Machine-learning estimates, not calculations

At the estimated r2SCAN+rVV10 level, the Cu₁₅Si₄ (110)/Hf₂Ge (211) interface shows an ideal work of separation (W_sep) of 3.45 J m-2.